Machine-learning estimates, not calculations

Compound	Method	Remark	Separation work [J m-2]
hexagonal Mg(0001)/rhombohedral KPrO2(0001) interface	ML-estimated r2SCAN+rVV10	this method failed a lab check: work of separation	0.26